Q: What does ML-DFT (r2SCAN) give for As2GaSe3Y6 [C2/m]?
A: The interband ε2 (0.5 eV) is 14.3.

Q: What does ML-DFT (r2SCAN) give for CoRuSi [P-62m]?
A: The interband ε2 (0.5 eV) is 54.

Q: What does ML-DFT (r2SCAN) give for Ca7Cu12Sr2 [P-6]?
A: The interband ε2 (0.5 eV) is 94.

Task: estimate the ML-r²SCAN+rVV10 result for In3SbTe [P21/m].
Answer: interband ε2 (0.5 eV) 8.9

Task: estimate the ML-DFT (r2SCAN) result for Hf8Ti12As5Au5C10 [P-6m2].
Answer: interband ε2 (0.5 eV) 64

Q: What does ML-DFT (r2SCAN) give for Ge4HfIr4La2Mo [Pmma]?
A: The interband ε2 (0.5 eV) is 40.9.

Task: estimate the ML-DFT (r2SCAN) result for N3PdPt2 [R-3c].
Answer: interband ε2 (0.5 eV) 41.2

Q: What does ML-DFT (r2SCAN) give for Mg6Pd5Zn [Immm]?
A: The interband ε2 (0.5 eV) is 91.

Q: What does ML-DFT (r2SCAN) give for AlNb3Sr [P21/m]?
A: The interband ε2 (0.5 eV) is 73.

Task: estimate the ML-DFT (r2SCAN) result for GaIn5Mg [P4/mmm].
Answer: interband ε2 (0.5 eV) 143

Q: What does ML-DFT (r2SCAN) give for Ru7Sr3Zn2 [R-3m]?
A: The interband ε2 (0.5 eV) is 65.

Q: What does ML-DFT (r2SCAN) give for Nb3Rh4Sc3Zn8 [P-31m]?
A: The interband ε2 (0.5 eV) is 77.

Task: estimate the ML-DFT (r2SCAN) result for Cu9Ga4Ge3Li6Lu2Pd16 [P21/m].
Answer: interband ε2 (0.5 eV) 98

Task: estimate the ML-DFT (r2SCAN) result for Au10Mg5Mn3Rh4 [P-4m2].
Answer: interband ε2 (0.5 eV) 75

Task: estimate the ML-DFT (r2SCAN) result for Pt2Ta9Zn [I4mm].
Answer: interband ε2 (0.5 eV) 93

Task: estimate the ML-DFT (r2SCAN) result for Ag4Ba6CuZn6 [P-6m2].
Answer: interband ε2 (0.5 eV) 70